formula  space group  method  elastic tensor component C12 [GPa]
CaBe2AsN  #123  ML-DFT-r2SCAN  72